- Sb₂S₃O₁₂ (P2₁/c, No. 14), Cl-on-O substitution (ClO), at the chemical potential limit most favorable to the defect: ML-r²SCAN with HSE06 band edges (remark: further charges may be stable) formation energy with Fermi level in mid gap 1.5 eV
- As₄P₆Se₁₈ (P2₁/c, No. 14), missing As atom (VAs), at the chemical potential limit most favorable to the defect: ML-r²SCAN+rVV10 with HSE06 band edges (remark: further charges may be stable) formation energy with Fermi level in mid gap 0.9 eV
- TaNa₃O₄ (I4̄3m, No. 217), As-on-Ta substitution (AsTa), at the chemical potential limit most favorable to the defect: ML-r²SCAN with HSE06 band edges (remark: further charges may be stable) formation energy with Fermi level in mid gap 0.6 eV
- Cu₁₂GdPr₃O₁₂ (P4/ncc, No. 130), missing O atom (VO), at the chemical potential limit most favorable to the defect: ML-r²SCAN with HSE06 band edges (remark: further charges may be stable) formation energy with Fermi level in mid gap 2.3 eV
- ordered ZnTe₀.₇₅Se₀.₂₅ (P4̄3m, No. 215), Ga-on-Zn substitution (GaZn): an ML model of the study of a defect (r²SCAN+rVV10, against HSE06's band edges) (remark: further charges may be stable) defect's formation energy in mid-gap, under the growth that favours it 0.3 eV
- ScYSe₃ (C2/m, No. 12), Zn-on-Y substitution (ZnY), at the chemical potential limit most favorable to the defect: ML-r²SCAN+rVV10 with HSE06 band edges (remark: further charges may be stable) formation energy with Fermi level in mid gap 1.0 eV
- Ga2(CrO3)2(CrO4) (Cmc21), Ru on Cr's site: an ML model of the study of a defect (r²SCAN+rVV10, against HSE06's band edges) (remark: further charges may be stable) defect's formation energy in mid-gap, under the growth that favours it 0.6 eV
- FeAs₄ (C222₁, No. 20), Se-on-As substitution (SeAs), at the chemical potential limit most favorable to the defect: ML-r²SCAN with HSE06 band edges (remark: further charges may be stable) formation energy with Fermi level in mid gap 0.6 eV